Formula; Symmetry; Method; R(450 nm) [%]
Pd₄In₃As; Im3̄m; ML-r2SCAN; 53
Ca2Ni4ZnGe3; P-4m2; ML-r2SCAN; 49
TiV2Co; P4/mmm; ML-r2SCAN; 56
Nb₅Ni₂; I4/mmm; ML-r2SCAN; 58
Sr2ZnAl; P21/m; ML-r2SCAN; 46
Hf₂Pt₂Cu₂InAu; P4/mmm; ML-r2SCAN; 42
Ca₅Au₄Zn; P4/mmm; ML-r2SCAN; 38
La₈Ga₈CoAg₁₆Rh₇; P3m1; ML-r2SCAN; 52
VNb3; Fm-3m; ML-r2SCAN; 56
CsRbZrRhS₄; R3̄m; ML-r2SCAN+rVV10; 25
Ti₃Rh₂Te; P4/mmm; ML-r2SCAN; 50
CaSrAu₃; Cmcm; ML-r2SCAN; 45
La₄Mg₃Ti₃Cr₂As₄O₁₀; C2/m; ML-r2SCAN; 31
Zr₄NiIr; P4/mcc; ML-r2SCAN; 53
Y₃Co₂PdZn₂Al; Amm2; ML-r2SCAN; 54
BaIn₂Ga₄; Immm; ML-r2SCAN; 64
Sr₂CaSc₃Al₆Cu₃; P4/mmm; ML-r2SCAN; 51
Na7Y5Zn22In4Au14; P6/mmm; ML-r2SCAN; 60
CoZn₂; I4₁/amd; ML-r2SCAN; 51
BaCuBiAs; P4/nmm; ML-r2SCAN+rVV10; 30
Cu3Au2Si; Cm; ML-r2SCAN; 56
Sr4Bi3SbPd4; Pbam; ML-r2SCAN+rVV10; 40
Tl₃WO₇; Cmcm; ML-r2SCAN; 21
Hf₃FeAu₂; P4mm; ML-r2SCAN; 49